Surrogate-model predictions

Calculations on a fluorine–nitrogen defect pair (F_i–N_i) in m-HfO2 with surrogate HSE (remark: shallow levels aren't counted) yield a transition level ε(+/0) measured from the VBM of 2.24 eV.